Surrogate-model predictions

ML-r2SCAN+rVV10 run on film of Re (0001) on W2B (101) (remark: this method has passed no lab check, and failed one on pairs that react) finished: ideal work of separation = 5.49 J/m^2